Estimated by a model fitted to DFT

## cubic YPt3(110)/monoclinic molybdenum dioxide (100) stack
ML-r2SCAN+rVV10 results
W_sep: 2.1 J/m²

## tetragonal indium(001)/cubic cadmium selenide (110) stack
ML-r2SCAN+rVV10 results
remark: this method failed a lab check: work of separation
W_sep: 0.52 J/m²

## cubic molybdenum(110)/cubic SnF3(110) stack
ML-r2SCAN+rVV10 results
remark: this method failed a lab check: work of separation
W_sep: 1.64 J/m²

## hexagonal Ta5N6(0001)/cubic calcium fluoride (111) stack
ML-r2SCAN+rVV10 results
remark: this method failed a lab check: work of separation
W_sep: 1.23 J/m²

## hexagonal zirconium monotelluride (11-20)/trigonal silicon ditelluride (0001) stack
ML-r2SCAN+rVV10 results
W_sep: 1.55 J/m²

## hexagonal SrCuAs(0001)/rhombohedral IGZO(11-20) stack
ML-r2SCAN+rVV10 results
W_sep: 1.19 J/m²

## tetragonal MnPd(110)/cubic gallium arsenide (111)A stack
ML-r2SCAN+rVV10 results
remark: this method failed a lab check: work of separation
W_sep: 1.9 J/m²

## tetragonal cobalt distannide (100)/tetragonal dihafnium silicide (101) stack
ML-r2SCAN+rVV10 results
W_sep: 2.52 J/m²

## tetragonal magnesium silicon arsenide (101)/orthorhombic potassium aurate (010) stack
ML-r2SCAN+rVV10 results
W_sep: 0.48 J/m²

## cubic titanium nitride (100)/tetragonal AlInP2(100) [zincblende (110)] stack
ML-r2SCAN+rVV10 results
remark: this method failed a lab check: work of separation
W_sep: 0.89 J/m²

## monoclinic titanium monoxide (201)/cubic YPd3(110) stack
ML-r2SCAN+rVV10 results
W_sep: 2.86 J/m²

## cubic molybdenum(110)/trigonal CuScS2(11-20) stack
ML-r2SCAN+rVV10 results
remark: this method failed a lab check: work of separation
W_sep: 2.33 J/m²

## tetragonal indium bismuthide (001)/cubic gold(111) stack
ML-r2SCAN+rVV10 results
W_sep: 1.04 J/m²

## hexagonal copper(II) sulfide (0001)/hexagonal chromium aluminum carbide (0001) stack
ML-r2SCAN+rVV10 results
W_sep: 4.22 J/m²

## hexagonal zinc oxide (0001)A/rhombohedral cesium dichloroiodide (01-12) stack
ML-r2SCAN+rVV10 results
W_sep: 0.57 J/m²

## cubic lutetium monosulfide (100)/cubic TiTc(110) stack
ML-r2SCAN+rVV10 results
W_sep: 2.31 J/m²

## orthorhombic Ru4Si3(010)/tetragonal Ba2TiSi2O8(100) stack
ML-r2SCAN+rVV10 results
remark: this method failed a lab check: work of separation
W_sep: 0.92 J/m²

## cubic copper disulfide (100)/cubic sodium chloride (100) stack
ML-r2SCAN+rVV10 results
remark: this method failed a lab check: work of separation
W_sep: 0.35 J/m²

## cubic manganese sulfide (100)/trigonal SrMg2N2(10-11) stack
ML-r2SCAN+rVV10 results
W_sep: 1.02 J/m²

## rhombohedral HgIn(01-12)/orthorhombic strontium hydride (100) stack
ML-r2SCAN+rVV10 results
remark: this method failed a lab check: work of separation
W_sep: 0.77 J/m²

## interface between gallium(010) and Ti-terminated lead titanate (100)
ML-r2SCAN+rVV10 results
remark: this method failed a lab check: a work of adhesion's change between two substrates
W_sep: 0.85 J/m²

## C2/m TiO(201) on P-3m1 CaMg2As2(10-11)
ML-r2SCAN+rVV10 results
remark: this method failed a lab check: work of separation
W_sep: 1.45 J/m²

## Fm-3m Pb(100) on Pnnm CrB4(101)
ML-r2SCAN+rVV10 results
W_sep: 1.5 J/m²

## interface between aluminum(111) and tin dioxide (101)
ML-r2SCAN+rVV10 results
remark: this method failed a lab check: a work of adhesion's change between two substrates
W_sep: 3.51 J/m²

## hexagonal gallium nitride (11-20)/monoclinic lanthanum disilicate (011) stack
ML-r2SCAN+rVV10 results
W_sep: 1.23 J/m²

## cubic Ti3InN(111)/orthorhombic bismuth niobate (010) stack
ML-r2SCAN+rVV10 results
remark: this method failed a lab check: work of separation
W_sep: 2.21 J/m²

## cubic MgAu(110)/orthorhombic AuSn4(110) stack
ML-r2SCAN+rVV10 results
W_sep: 1.28 J/m²

## cubic Cu3Au(100)/cubic zinc rhodium oxide (100) stack
ML-r2SCAN+rVV10 results
remark: this method failed a lab check: work of separation
W_sep: 2.46 J/m²

## interface between potassium(110) and SrO-terminated strontium titanate (001)
ML-r2SCAN+rVV10 results
remark: this method failed a lab check: a work of adhesion's change between two substrates
W_sep: 0.25 J/m²

## interface between titanium aluminide (101) and Y-terminated yttrium diboride (11−21)
ML-r2SCAN+rVV10 results
remark: this method has passed no lab check, and failed one on pairs that react
W_sep: 1.92 J/m²

## cubic niobium(110)/cubic lead fluoride (111) stack
ML-r2SCAN+rVV10 results
remark: this method failed a lab check: work of separation
W_sep: 1.6 J/m²

## rhombohedral strontium orthovanadate (01-12)/orthorhombic calcium titanate (100) stack
ML-r2SCAN+rVV10 results
W_sep: 1.23 J/m²